According to ML-r2SCAN+rVV10, RbAgZnS₂ (space group Cmme, no. 67) has a hole effective mass of 0.8 m_0.

According to ML-DFT-r2SCAN, a (0 0 1) slab of Pb₁₅Zr₁₆TeO₄₈ (space group Cm, no. 8) has a surface energy per unit area of 0.9 J/m2.

According to ML-r2SCAN+rVV10, AlGe₈Sb (space group P1̄, no. 2) has a modulus of rigidity of 48 GPa.

At the ML-DFT-HSE06 level, ordered ZnTe₀.₅Se₀.₅ (space group R3m, no. 160) shows a predicted E_gap of 1.5 eV.

According to ML-DFT-r2SCAN, a (2 1 1) slab of Zr₃Ru₄P₄ (space group Pm3̄m, no. 221) has a workfunction of 4.0 eV.

According to ML-r2SCAN+rVV10 with HSE06 band edges, Te on Al's site in Al2Te3 (space group C2/m) (in the growth that favours it most) (remark: further charges may be stable) has an energy of defect formation with the Fermi level at the gap centre of 1.1 eV.

At the ML-r2SCAN with HSE06's shift level, non-crystalline Hf₀.₇₆La₀.₁₈Ba₀.₀₆O₁.₈₅ (remark: a learned potential made the glass; this method failed a lab check) shows a predicted Tauc bandgap Eg of 5.5 eV.

At the ML-r2SCAN with HSE06's shift level, non-crystalline La₀.₆₉Zr₀.₁₉Al₀.₁₂O₁.₅₉₅ (remark: a learned potential made the glass; this method failed a lab check) shows a predicted Tauc bandgap Eg of 5.2 eV.

At the ML-r2SCAN+rVV10 level, K2HgTe2 (space group Ibam) shows a modulus of rigidity of 7 GPa.

At the ML-DFT-r2SCAN level, non-crystalline Zr₀.₅Ti₀.₃₂Y₀.₁₈O₁.₉₁ (remark: a learned potential made the glass) shows a DC dielectric constant of 24.

According to ML-DFT-r2SCAN, the dilute limit of Mn doping in Ti (space group P6₃/mmc, no. 194) has an impurity solution energy relative to its pure element of 0.1 eV.

According to ML-DFT-r2SCAN, a (0 0 1) slab of Sr₂TaN₃ (space group C2/m, no. 12) (from the bulk band edges) has an IP of 2.0 eV.

According to ML-r2SCAN+rVV10 with HSE06 band edges, P-62m Pd2Si(0001) on P-3m1 La2O2S(0001) (remark: this method failed a lab check) has an n-SBH of 1.6 eV.

At the ML-DFT-r2SCAN level, BaCa₂Ni₅B₂ (space group P3m1, no. 156) shows a bulk modulus B0 of 71 GPa.

According to ML-r2SCAN+rVV10 with HSE06 band edges, P-3m1 ThCu2P2(0001) on R-3m Sr2NBr(0001) has a valence band lineup (ThCu₂P₂ measured from Sr₂NBr) of 1.4 eV.

At the ML-DFT-HSE06 level, ordered PbIn₁.₈₇₅Al₀.₁₂₅O₅ (space group Cm, no. 8) shows a predicted E_gap of 1.6 eV.